Surrogate-model predictions

HfRh6As4 in No. 187 by ML-r²SCAN -> imaginary part of the dielectric constant due to interband transitions at 1.25 eV 21.6
Co3Ag3Rh2Br3 in No. 166 by ML-r²SCAN -> imaginary part of the dielectric constant due to interband transitions at 1.25 eV 13.6
Ce2Ti4In3Pd2Pt in No. 65 by ML-r²SCAN -> imaginary part of the dielectric constant due to interband transitions at 1.25 eV 33.5
NbGaCo6Au in No. 162 by ML-r²SCAN -> imaginary part of the dielectric constant due to interband transitions at 1.25 eV 40.5
SrPd3 in R-3m by ML-r²SCAN -> imaginary part of the dielectric constant due to interband transitions at 1.25 eV 30.8
Ti3Mo2Mn3 in No. 71 by ML-r²SCAN -> imaginary part of the dielectric constant due to interband transitions at 1.25 eV 36.3
IrZn4In4 in I41/acd by ML-r²SCAN -> imaginary part of the dielectric constant due to interband transitions at 1.25 eV 43.8
ZrNb4Ir5 in No. 123 by ML-r²SCAN -> imaginary part of the dielectric constant due to interband transitions at 1.25 eV 9.7
Pr2Pd3GaZn4 in No. 115 by ML-r²SCAN -> imaginary part of the dielectric constant due to interband transitions at 1.25 eV 28.0
Y3Ru2Au in I-4m2 by ML-r²SCAN -> imaginary part of the dielectric constant due to interband transitions at 1.25 eV 30.0
Ba2Mg3In2Cu4Ge in No. 115 by ML-r²SCAN -> imaginary part of the dielectric constant due to interband transitions at 1.25 eV 24.5
Sr2LaZn6 in No. 191 by ML-r²SCAN -> imaginary part of the dielectric constant due to interband transitions at 1.25 eV 23.4
SrAg2Ge2 in No. 121 by ML-r²SCAN -> imaginary part of the dielectric constant due to interband transitions at 1.25 eV 9.9
Au8Si in No. 139 by ML-r²SCAN -> imaginary part of the dielectric constant due to interband transitions at 1.25 eV 25.7
RbCa3Sn in No. 11 by ML-r²SCAN -> imaginary part of the dielectric constant due to interband transitions at 1.25 eV 13.3
Sr9Mo7O24 in R-3 by ML-r²SCAN -> imaginary part of the dielectric constant due to interband transitions at 1.25 eV 4.71
SrYCuIn in F-43m by ML-r²SCAN -> imaginary part of the dielectric constant due to interband transitions at 1.25 eV 12.0
ZnZr6Mo2 in No. 189 by ML-r²SCAN -> imaginary part of the dielectric constant due to interband transitions at 1.25 eV 41.0
Y2Ru2Si2C in C2/m by ML-r²SCAN -> imaginary part of the dielectric constant due to interband transitions at 1.25 eV 20.3
PrNi2B2C in No. 139 by ML-r²SCAN -> imaginary part of the dielectric constant due to interband transitions at 1.25 eV 15.5
Sr2AgZn2 in No. 12 by ML-r²SCAN -> imaginary part of the dielectric constant due to interband transitions at 1.25 eV 23.3
Cu3Ag3Zn2 in No. 6 by ML-r²SCAN -> imaginary part of the dielectric constant due to interband transitions at 1.25 eV 14.0
Ni2Au3In in Fddd by ML-r²SCAN -> imaginary part of the dielectric constant due to interband transitions at 1.25 eV 22.7
La11AlSi9Ni9Ru3 in Cmmm by ML-r²SCAN -> imaginary part of the dielectric constant due to interband transitions at 1.25 eV 27.1
Tm3BiN in Pm-3m by ML-r²SCAN -> imaginary part of the dielectric constant due to interband transitions at 1.25 eV 19.5
Rh2CuSn in No. 123 by ML-r²SCAN -> imaginary part of the dielectric constant due to interband transitions at 1.25 eV 29.6
Sr2Zn3Ga9Cu3Ag6 in P63/mmc by ML-r²SCAN -> imaginary part of the dielectric constant due to interband transitions at 1.25 eV 40.4
CFe3Co4 in No. 47 by ML-r²SCAN -> imaginary part of the dielectric constant due to interband transitions at 1.25 eV 29.7
Tb3Mg8 in No. 166 by ML-r²SCAN -> imaginary part of the dielectric constant due to interband transitions at 1.25 eV 28.1
Nb2CuSe5 in Cmcm by ML-r2SCAN+rVV10 -> imaginary part of the dielectric constant due to interband transitions at 1.25 eV 8.3
Zn3Pd2 in I4/mmm by ML-r²SCAN -> imaginary part of the dielectric constant due to interband transitions at 1.25 eV 17.6
Bi3CO2 in No. 70 by ML-r²SCAN -> imaginary part of the dielectric constant due to interband transitions at 1.25 eV 9.7